* glassy 61.9In2O3–15P2O5–23GeO2 (mol%): ML-r2SCAN+rVV10 (remark: a learned potential made the glass) ρ 5.82 g cm⁻³